Q: What does ML-r2SCAN+rVV10 with HSE06 band edges give for monolayer WSSe (S side down) on NiSi2(110) (remark: this method failed a lab check)?
A: The electron barrier is 0.87 eV.